Estimated by a model fitted to DFT

4H-SiC (space group P63mc), Sn on Si's site next to Ti on Si's site
functional: estimated HSE06
remark: shallow levels aren't counted
(0/-) acceptor level above the valence band: 3.02 eV

GaN, K–Li defect pair (K_Ga–Li_i)
functional: surrogate HSE06
E_bind for (K_Ga–Li_i)^{×} from K_Ga′ + Li_i^{•} (positive means attraction): 0.97 eV